| crystal | functional | remark | n-type barrier height [eV] |
|---|---|---|---|
| P63/mcm Hf5Al3N(0001) on F-43m GaSb(110) | ML-r²SCAN+rVV10 with HSE06 band edges | this method failed a lab check | 0.47 |
| Fe(111) [Im$\bar{3}$m]/Sb$_2$Te$_3$(0001) [R$\bar{3}$m] | ML-r²SCAN+rVV10 with HSE06 band edges | this method failed a lab check | -0.19 |
| TaP(101) [I4$_1$md]/As$_2$Te$_3$(001) [C2/m] | ML-r²SCAN+rVV10 with HSE06 band edges | this method failed a lab check | 0.24 |
| Ni$_3$N(0001) [P6$_3$22]/AgAlO$_2$(10$\bar{1}$0) [P6$_3$/mmc] | ML-r²SCAN+rVV10 with HSE06 band edges | this method failed a lab check | 0.99 |